A fitted model's guesses for possibly hypothetical materials (not first-principles results):

With ML-HSE06, we obtain for BaSc2Se4 (space group P2/m) an electronic dielectric constant of 6.21. With ML-r2SCAN, we obtain for ordered Mg0.25Hg0.75S (space group P-43m) an electronic dielectric constant of 7.21.